Estimates, from a fitted model

# ML-estimated static relative permittivity; ML-estimated Debye temperature Θ_D [kelvins]; ML-estimated fusion temperature [K]; ML-estimated bulk modulus [GPa]; ML-estimated formation energy [eV per atom]
Ho2GeO5 = 11.4, 383, 2169, 100, -3.28
Tl0.3Cu4.7Ba2Ca3O11 = 17.1, 399, 1520, 100, -1.93
Mg2.94Fe0.06P2O8 = 5.6, 606, 1599, 90, -2.98
erbium cobalt oxide ErCo2O5 = 14.3, 468, 1755, 170, -2.09
La2Hf2Se2S5 (space group I4/mmm) = 28.4, 248, 1735, 69, -2.05
MgNiO2 = 9.9, 735, 2495, 170, -2.17
neodymium nickel sulfide Nd2NiS4 = 21.5, 302, 1664, 77, -1.80
CsHoH2C2SO9 = 6.8, 283, 883, 32, -1.95